# A fitted model's guesses for known or invented materials (not calculations)

When GaGePSe (space group P3m1) is calculated with ML-r²SCAN+rVV10 and r²SCAN, the hole polaron coupling constant (Froehlich alpha) is 0.237.
We ran ML-r²SCAN+rVV10 on C₉H₉NO₅S (space group P-1) and found that its electron effective mass along [001] is 4.4 m_0.
When Tl₃CrAs₆Rh₆Au₄ (space group Cmm2) is calculated with ML-r2SCAN meta-GGA, the position of the lowest plasmon resonance is 15.5 eV.
When Sc₈AlFeAu₈ intermetallic (space group Pma2) is calculated with ML-r2SCAN meta-GGA, the real part of the dielectric function at 633 nm is -2.7.
We ran ML-r²SCAN+U on Cr₃Fe₄Se₃O₂₄ (space group P-1) and found that its estimated smallest direct gap is 2.28 eV.
We ran ML-r²SCAN+rVV10 with HSE06 band edges on a trigonal Nd₂O₂Se(01-11)/rock-salt NaI(100) heterostructure (remark: 4f levels left out) and found that its conduction band offset Ec(Nd₂O₂Se) − Ec(NaI) is -0.52 eV.
When AlZnGaNiPd (space group P3m1) is calculated with ML-r2SCAN meta-GGA, the saturation magnetisation μ_0M_s is 0.036 T.
When NpSe (space group P-6m2) is calculated with ML-r2SCAN meta-GGA, the imaginary dielectric function ε2 (interband only) at 3 eV is 5.48.
We ran ML-r²SCAN+rVV10 on monoclinic TaSe₃(001)/hexagonal MoSe₂(0001) and found that its interface dipole Δ is 0.35 eV.
When CsHoZnS3 (space group Cmcm) (at 300 K) is calculated with ML-r²SCAN+rVV10, the heat-capacity-weighted anharmonic linewidth-to-frequency ratio in percent is 1.78.
When KNa₂LiH₄ (potassium sodium lithium hydride) (space group Cmcm) is calculated with ML-r²SCAN + spin-orbit coupling, the spin-splitting coefficient αCB is 0.0000 eV Å.
We ran ML-r2SCAN meta-GGA on HfSi₂₃O₄₈ (space group C2/m) (at 300 kelvin) and found that its phononic part of the thermal conductivity is 5.3 W/(m·K).